Machine-learning estimates, not calculations

compound  method  work of separation [J/m²]
Fm-3m LiF(100) on Cmc21 Si2N2O(110)  surrogate r2SCAN+rVV10  1